Machine-learning estimates, not calculations

ML-estimated HSE06 predicts that the chromium-carbon pair (Cr_i–C_Si) in beta-silicon nitride (remark: shallow levels aren't counted) has a trap level Et − Ev (2-/1-) of 4.62 eV.
estimated HSE06 predicts that the yttrium-scandium pair (Y_Mg–Sc_Mg) in rock salt magnesia has a pairing energy for Fermi level at the conduction band minimum (energy released on pairing) of 0.72 eV.
estimated HSE06 gives the iron-germanium pair (Fe_i–Ge_In) in cubic indium(III) oxide a pairing energy for Fermi level at the host's own trapped hole's level (energy released on pairing) of -1.08 eV.
ML-estimated HSE06 predicts that the lanthanum-carbon pair (La_Ge–C_O) in rutile germania (space group #136) (remark: shallow levels aren't counted) has a trap depth Ec − Et (1-/0) of 0.94 eV.
surrogate HSE06 gives the copper-phosphorus pair (Cu_i–P_C) in diamond (carbon) (remark: shallow levels aren't counted) a trap level Et − Ev (0/1+) of 2.77 eV.
surrogate HSE06 gives the sodium-zirconium pair (Na_i–Zr_Zn) in wurtzite zinc(II) oxide (space group #186) a pairing energy for Fermi level in the middle of the gap (energy released on pairing) of -0.96 eV.
estimated HSE06 gives the nitrogen-phosphorus pair (N_i–P_Se) in 2H-tungsten diselenide (remark: shallow levels aren't counted) a trap level Et − Ev (0/1+) of 0.62 eV.
estimated HSE06 gives P on N's site next to interstitial vanadium (V, which isn't a vacancy) in wurtzite AlN (space group P63mc) a pairing energy for (P_N-vanadium_i) (q = -1) formed from P_N (q = 0) + vanadium_i (q = -1) (energy released on pairing) of 0.68 eV.
ML-predicted HSE06 predicts that the nitrogen-aluminum pair (N_O–Al_Ga) in monoclinic gallium(III) oxide (remark: shallow levels aren't counted) has a trap level Et − Ev (0/1+) of 1.67 eV.
ML-predicted HSE06 predicts that vacancy-mediated bromine diffusion on the oxygen sublattice in rhombohedral lithium tantalate (space group #161) (q = -1) has a migration barrier of 3.88 eV.
estimated HSE06 predicts that the strontium-nitrogen pair (Sr_In–N_P) in zinc blende indium(III) phosphide (space group #216) (remark: shallow levels aren't counted) has a trap level Et − Ev (1-/1+) of 0.06 eV.
ML-predicted HSE06 predicts that the tungsten-titanium pair (W_La–Ti_La) in hexagonal lanthana (space group #164) has a pairing energy for (Ti_La-W_La) (q = -3) formed from Ti_La (q = -1) + W_La (q = -2) (energy released on pairing) of 0.44 eV.
ML-estimated HSE06 gives the vacancy-scandium pair (Va_Ga–Sc_In) in IGZO (InGaZnO4) (space group #10) (atomically ordered alloy) (remark: shallow levels aren't counted) a trap level Et − Ev (3-/2-) of 1.67 eV.
ML-predicted HSE06 predicts that the vacancy-indium pair (Va_Ga–In_Ga) in α-gallium(III) nitride (remark: shallow levels aren't counted) has a trap level Et − Ev (1-/0) of 1.39 eV.
ML-estimated HSE06 predicts that W on B's site next to interstitial Li in h-BN (space group P63/mmc) (remark: shallow levels aren't counted) has a trap level Et − Ev (2+/3+) of 0.98 eV.
ML-predicted HSE06 predicts that the vacancy-iodine pair (Va_Zr–I_O) in monoclinic zirconium dioxide has a pairing energy for neutral defects (energy released on pairing) of 6.65 eV.